According to ML-DFT (r2SCAN), tetragonal barium sodium mercury oxide (BaNa2Hg2O4) (No. 125) has a K0 of 50.7 GPa.